Y2ZrMoO8 (I-4), temperature: 300 / ML-r2SCAN meta-GGA / mean lattice thermal conductivity with one isotope of each element at 300 K by the Boltzmann equation in r2SCAN 2.91 W/(m K)
monoclinic ScBiOS₂ (100) (P2₁/m) / ML-r²SCAN+D4 / ionization potential 5.47 eV
orthorhombic Sr₂Lu₂O₅ (Ima2) / ML-r2SCAN meta-GGA / hole mass 1.14 m_e
Ca2Sb2O5 (Pnma) / ML-r2SCAN meta-GGA / mean lattice thermal conductivity with one isotope of each element at 300 K by the Boltzmann equation in r2SCAN 3.4 W/(m K)